Estimates, from a fitted model

# ML-estimated specific electrical resistance [μΩ-cm]; ML-estimated bulk modulus B [GPa]; ML-estimated thermal conductivity [W/m·K]; ML-estimated Young's modulus [GPa]
PrNi2B2N 37.4, 185, 24.5, 211
CaCd2Al2 13.1, 56, 59, 77
LuGaPd2 35.8, 124, 22.5, 97
GeY2O3 103, 120, 8.2, 140
tetragonal Lu(FeAs)2 [I4/mmm] 217, 91, 5.8, 108
hexagonal Au0.25Pt0.75 [P6_3/mmc] 15.5, 254, 48.8, 165
CeZn0.11In3.89Pt 39.7, 78, 20.0, 94
YbSi2Pt2 43.5, 158, 20.6, 117